Rough figures, taken from calculations and perturbed at random

{"compound": "beta-Si3N4", "system": "C occupying one N site adjacent to Ti on the Si sublattice", "method": "approximate HSE06", "binding energy (attraction positive) for C_N(-1) + Ti_Si(-1) → C_N–Ti_Si(-2) [eV]": -1.1}
{"compound": "wurtzite GaN", "system": "Mn replacing a Ga atom beside Al replacing a Ga atom", "method": "approximate HSE06", "defect-pair binding energy for Al_Ga(0) + Mn_Ga(-1) → Al_Ga–Mn_Ga(-1) [eV]": 0.25}
{"compound": "4H-SiC", "space_group": "P63mc", "system": "extra, interstitial F atom beside Ge at a Si site", "method": "approximate HSE06", "binding energy (positive if they attract) (between neutral defects) [eV]": 0.17}
{"compound": "polar orthorhombic HfO2", "space_group": "Pca21", "system": "Al_Hf-F_O complex", "method": "approximate HSE06", "stabilization energy of the pair in Al_Hf(-1) + F_O(+1) → Al_Hf–F_O(0) [eV]": 0.33}
{"compound": "monoclinic ZrO2", "system": "Ta_Zr-H_i complex", "method": "approximate HSE06", "binding energy (attraction positive) for Ta_Zr(0) + H_i(-1) → Ta_Zr–H_i(-1) [eV]": 0.15}
{"compound": "hafnon, HfSiO4", "system": "P on the Si sublattice directly beside one B atom in place of a host Si atom", "method": "approximate HSE06", "remark": "some electrons of B_Si–P_Si(-4) may be the host's own; B_Si–P_Si(-4) may not be converged; some electrons of P_Si(-5) may be the host's own; P_Si(-5) may not be converged", "Fermi-level-dependent binding energy at the conduction band's bottom [eV]": -1.15}
{"compound": "2H-MoS2", "space_group": "P63/mmc", "system": "C occupying one S site immediately neighbouring a single S vacancy", "method": "approximate HSE06", "binding energy with the Fermi level at mid-gap [eV]": 1.1}
{"compound": "alpha-quartz SiO2", "system": "complex of a N_O substitution and substitutional N on the O sublattice", "method": "approximate HSE06", "charge-conserving binding energy for N_O(-1) + N_O(-1) → N_O–N_O(-2) [eV]": -0.89}
{"compound": "theta-Al2O3", "space_group": "C2/m", "system": "interstitial H atom as a nearest neighbour of the N-on-O substitution", "method": "approximate HSE06", "neutral-state association energy [eV]": 5.34}
{"compound": "wurtzite AlN", "system": "O on the N site paired with a Ti atom occupying an Al site", "method": "approximate HSE06", "binding energy (positive if they attract) (between neutral defects) [eV]": 2.2}
{"compound": "diamond cubic Si", "system": "first-neighbour pair formed by the As_Si substitutional defect and Ge substituting for Si", "method": "approximate HSE06", "binding energy (positive if they attract) (Fermi level at mid-gap) [eV]": -0.31}
{"compound": "c-BN", "system": "1NN complex of a vacancy on the B sublattice with a single O atom replacing N", "method": "approximate HSE06", "binding energy (positive if they attract) (O_N(+1) + v_B(0) → O_N–v_B(+1)) [eV]": 1.49}
{"compound": "Hf0.5Zr0.5O2 in hafnia's polar orthorhombic form, with Hf and Zr in alternate (001) planes", "system": "F substituting for O immediately neighbouring a single W atom replacing Hf", "method": "approximate HSE06", "energy lowering upon pairing, F_O(+1) + W_Hf(-1) → F_O–W_Hf(0) [eV]": 0.31}
{"compound": "Si2N2O", "space_group": "Cmc21", "system": "Al_Si-V_O complex", "method": "approximate HSE06", "complex binding energy for total charge +1 [eV]": 1.88}
{"compound": "rutile SnO2", "space_group": "P42/mnm", "system": "F_O substitutional defect with Ga substituting for Sn as its nearest neighbour", "method": "approximate HSE06", "binding energy (positive if they attract) (Fermi level at the conduction band's bottom) [eV]": 0.63}
{"compound": "zinc-blende GaAs", "space_group": "F-43m", "system": "S in place of one As atom paired with the As vacancy", "method": "approximate HSE06", "remark": "the host may rearrange around S_As–v_As(0); S_As–v_As can rearrange into a lower defect; v_As can rearrange into a lower defect", "neutral binding energy [eV]": 1.5}
{"compound": "rhombohedral LaAlO3", "system": "Hf on Al's site next to a vacancy of Al", "method": "approximate HSE06", "remark": "the host may rearrange around Hf_Al–v_Al(+1)", "binding energy (attraction positive) for Hf_Al(+1) + v_Al(0) → Hf_Al–v_Al(+1) [eV]": -0.2}
{"compound": "InGaZnO4", "space_group": "P2/m", "system": "N_O-Sn_Ga pair, an ordered alloy", "method": "approximate HSE06", "binding energy (positive if they attract) (N_O(-1) + Sn_Ga(+1) → N_O–Sn_Ga(0)) [eV]": 0.55}
{"compound": "rutile TiO2", "system": "Nb on Ti's site next to interstitial H", "method": "approximate HSE06", "remark": "sensitive to the host's soft mode", "binding energy (positive if they attract) (Fermi level at the host's own trapped hole's level) [eV]": 0.24}
{"compound": "C-type Sc2O3", "system": "N_O substitutional defect with substitutional Mg on the Sc site as its nearest neighbour", "method": "approximate HSE06", "fixed-charge binding energy (q = +2) [eV]": 1.68}
{"compound": "bixbyite In2O3", "space_group": "Ia-3", "system": "complex of Mo in place of one In atom and a Si atom occupying an In site", "method": "approximate HSE06", "binding energy associated with Mo_In(+1) + Si_In(+1) → Mo_In–Si_In(+2) [eV]": -0.25}
{"compound": "zinc-blende GaP", "system": "complex of an empty P lattice site and Si on the Ga sublattice at nearest-neighbour separation", "method": "approximate HSE06", "remark": "Si_Ga–v_P can rearrange into a lower defect; v_P can rearrange into a lower defect", "pair binding energy at total charge +2 [eV]": -0.63}
{"compound": "quartz-type GeO2", "system": "complex of Si on the Ge sublattice and a single P atom replacing Ge at nearest-neighbour separation", "method": "approximate HSE06", "remark": "P_Ge–Si_Ge(-1) has rearranged away from the named sites; the host may rearrange around P_Ge–Si_Ge(-1); the host may rearrange around P_Ge(-1)", "charge-conserving binding energy for P_Ge(-1) + Si_Ge(0) → P_Ge–Si_Ge(-1) [eV]": -0.33}
{"compound": "beta-Ga2O3", "space_group": "C2/m", "system": "F_O substitutional defect next to a single C atom replacing O", "method": "approximate HSE06", "binding energy (positive if they attract) (C_O(0) + F_O(+1) → C_O–F_O(+1)) [eV]": 0.28}